Properties predicted by machine learning for possibly hypothetical materials (not simulated directly):

At the ML-r2SCAN+rVV10 level, the (10-1) surface plane of GeSe2Te2Tl2 (P21/m, monoclinic) shows an ionization energy of 4.70 eV. At the ML-DFT-r2SCAN level, the (011) surface plane of Ba2S5Sb2 (P212121, orthorhombic) shows an ionization energy of 4.79 eV. According to ML-r2SCAN+rVV10, the (110) surface of SrAgCuGeSe4 (I-4) has an ionization energy of 4.63 eV. According to ML-DFT-r2SCAN, the (102) surface of Li2CdGeSe4 (I-42m) has an ionization energy of 5.88 eV. According to ML-DFT-r2SCAN, the (001) surface of CuIn5Se4S4 (P-42m) has an ionization energy of 5.95 eV. At the ML-DFT-r2SCAN level, the (100) surface of MgAl6SnAs8 (F-43m) shows an ionization energy of 5.30 eV. According to ML-DFT-r2SCAN, the (001) surface plane of Ge2Ho2O7 (P41212, tetragonal) (remark: 4f levels left out) has an ionization energy of 6.02 eV. At the ML-r2SCAN+rVV10 level, the (131) surface plane of IrKSi2Te3 (P2/m, monoclinic) shows an ionization energy of 4.60 eV. At the ML-DFT-r2SCAN level, the (011) surface plane of La2O6RbSb (P21/c, monoclinic) shows an ionization energy of 4.04 eV. At the ML-r2SCAN+rVV10 level, the (20-1) surface plane of Ga3Mg2Se6Zn (Cm, monoclinic) shows an ionization energy of 5.36 eV. At the ML-DFT-r2SCAN level, the (001) surface plane of O4PoRb4 (C2/m, monoclinic) shows an ionization energy of 2.46 eV. At the ML-DFT-PBEsol level, the (013) surface plane of MoNa2O4 (Pnma, orthorhombic) shows an ionization energy of 6.57 eV.